ML-DFT-r2SCAN gives La2ZnTi3O10 (lanthanum zinc titanium oxide) in I-4m2 an electronic permittivity of 5.16. ML-DFT-r2SCAN predicts that intermetallic LaMgCuRh2 in I-4m2 has a formation energy of -0.45 eV/atom.